Predictions of a model fitted to DFT for materials that may not exist.

Substitutional F on the Se site (FSe) in triclinic niobium selenide Nb₂Se₉ (P1̄, triclinic) (in the growth that favours it most) was studied in ML-r²SCAN+rVV10 with HSE06 band edges (remark: further charges may be stable), where its ΔH_f (E_F = E_VBM + E_g/2) equals 0.70 eV.

Ga in an interstitial position (Gaᵢ) in monoclinic SiSeS (P2₁/c, monoclinic) was studied in an ML model of the study of a defect (r²SCAN+rVV10, against HSE06's band edges) (remark: further charges may be stable), where its E_form (mid-gap Fermi level, growth conditions favoring the defect) equals 2.11 eV.

A Sn-on-Sb antisite (SnSb) in tetragonal magnesium tin antimonide MgSnSb₂ (I4̄2d, tetragonal) (in the growth that favours it most) was studied in ML-r²SCAN with HSE06 band edges (remark: further charges may be stable), where its ΔH_f (E_F = E_VBM + E_g/2) equals 0.89 eV.

Li on Cd's site in CdSn2O5 (Cmcm) was studied in an ML model of the study of a defect (r²SCAN, against HSE06's band edges) (remark: further charges may be stable), where its E_form (mid-gap Fermi level, growth conditions favoring the defect) equals 1.29 eV.